Surrogate-model predictions.

ML-r²SCAN+rVV10 gives a dilute substitutional O dopant (O_Sb) in antimony (Sb) in Cmce, orthorhombic a heat of solution with respect to the pure elemental solute of 0.5 eV. ML-r²SCAN predicts that a dilute Hf solute in W in Pm-3n has a heat of solution with respect to the pure elemental solute of 0.2 eV.